Estimates, from a fitted model

# ML-estimated formation energy [eV/at.]; ML-estimated highest optical phonon frequency [cm⁻¹]; ML-estimated average atomic volume [Å³/atom]
LiCa₂H₂I₂Cl: -1.5 1019 23
SiTa2: -0.54 422 16.0
Na₃AlAs₂: -0.63 370 24
IBr3 (R-3c): -0.16 238 35
GaCu: -0.13 250 14.1
Co₂ZrGa: -0.55 246 13.9
Y₂V₁₇: 0.00 310 15.5
CeHf₂: -0.08 173 26
Li₂Te₂O₇: -1.5 821 10.8
K6Dy21Se34Cl: -2.0 221 28
gallium monoiodide: -0.43 131 33
Ho₂MgO₄: -3.7 648 13.1
CsBa₂C₁₂I₅Cl₁₂: -0.55 1385 26
Cu₄MnO₅: -1.1 602 11.0
indium(III) chloride: -1.4 309 27
Cs₂AgLuBr₆: -1.9 195 34
Pr2Ge2O7: -2.9 838 13.5
GdIO (P4/nmm): -3.0 483 25
Ni2Ge: -0.31 288 11.6
CeFO: -4.1 425 15.4
Zr₂FePd: -0.43 219 17.7
H₂HfO₃: -2.4 2715 8.8
Cu₄Si₄Pd₃ (Immm): -0.33 386 13.2
CrSbO₃ (Pnma): -1.9 711 11.6